Machine-learning estimates, not calculations

ML-estimated HSE06 hybrid DFT predicts that the complex formed by a Si dopant on a Hf site and a Se dopant on an O site in monoclinic hafnium dioxide has a complex binding energy for EF at midgap (positive if bound) of 1.87 eV.
ML-predicted HSE06 hybrid DFT predicts that As on Si's site next to O on Si's site in diamond cubic Si [Fd-3m] (remark: shallow levels aren't counted) has an acceptor ionization energy (0/−1) of 1 eV.
surrogate HSE06 hybrid DFT predicts that diffusion of the Lu(C)-Va(C) complex in 3C-carborundum [F-43m, #216] (q=-2) has a migration barrier of 4.87 eV.